Surrogate-model predictions

crystal, symmetry, system, theory, remark, result
4H-SiC, -, Pt_Si-Te_Si pair, ML-HSE06, -, equilibrium binding energy at the valence band's top -0.26 eV
zinc-blende ZnSe, F-43m, Ge on Zn's site next to Ge on Zn's site, ML-estimated HSE06, shallow levels aren't counted, transition level above valence band (+4/+2) 0.6 eV
ZrO2, -, "Co interstitial [+2], monoclinic", ML-r2SCAN, -, hopping barrier for long-range diffusion 3.16 eV
monoclinic HfO2, P21/c, complex of F occupying one O site and an extra Mn atom between lattice sites at nearest-neighbour separation, ML-predicted HSE06, shallow levels aren't counted, position of the +3/+2 level above the VBM 2.49 eV